{"formula": "Sr4Nb2O9", "sg": "Immm", "case": "(103) surface, from the bulk band edges", "xc": "ML-HSE06", "E_vac − E_VBM [eV]": 6.16}
{"formula": "Tl2BiPuSe4", "sg": "P2/m, no. 10", "xc": "ML-HSE06", "estimated band gap [eV]": 1.09}